Machine-learning estimates, not calculations

{"formula": "monoclinic HfO2", "case": "first-neighbour pair formed by a single S atom replacing O and a single Fe interstitial", "xc": "surrogate HSE06", "binding energy (positive if they attract) (between neutral defects) [eV]": 0.46}
{"formula": "4H-SiC", "sg": "P63mc", "case": "first-neighbour pair formed by a single F atom replacing C and Ge occupying one C site", "xc": "surrogate HSE06", "remark": "shallow levels aren't counted", "position of the 0/-1 level above the VBM [eV]": 2.94}
{"formula": "wurtzite GaN", "case": "Sn_Ga-Mn_i pair", "xc": "ML-predicted HSE06", "remark": "shallow levels aren't counted", "+1/0 level relative to the VBM [eV]": 3.1}